Estimates from a network trained on simulations for real and hypothetical materials:

NaBi<sub>3</sub>O<sub>10</sub>As<sub>2</sub> (P1)
functional: ML-HSE06
predicted energy band gap: 4.3 eV

Gd<sub>2</sub>LiHI<sub>4</sub> (Pmma)
functional: ML-HSE06
predicted energy band gap: 0.7 eV

Au<sub>3</sub>Cu<sub>2</sub>Se<sub>10</sub> (I4/mmm)
functional: ML-HSE06
predicted energy band gap: 0.0 eV

Be<sub>3</sub>K<sub>3</sub>Sb<sub>19</sub>N<sub>10</sub> (Pm-3)
functional: ML-HSE06
predicted energy band gap: 1.0 eV

IrRh<sub>5</sub>Cr<sub>6</sub> (Immm)
functional: ML-HSE06
predicted energy band gap: 0.0 eV

AlSbOFe2 (P4/nmm)
functional: ML-HSE06
predicted energy band gap: 0.0 eV

Mn<sub>2</sub>Ca<sub>6</sub>S<sub>6</sub>H (R-3)
functional: ML-HSE06
predicted energy band gap: 2.7 eV

Ge<sub>5</sub>H<sub>16</sub>ClB<sub>2</sub>O<sub>4</sub>PPd (P-1)
functional: ML-HSE06
predicted energy band gap: 3.9 eV

CrFePO<sub>5</sub> (C2/c)
functional: ML-HSE06
predicted energy band gap: 3.2 eV

BiRbTe (R-3m)
functional: ML-HSE06 with spin-orbit coupling
predicted energy band gap: 0.3 eV

Ra2SeBr2 (I4/mmm)
functional: ML-HSE06
predicted energy band gap: 3.6 eV

PaNSe (Pnma)
functional: ML-HSE06
predicted energy band gap: 1.5 eV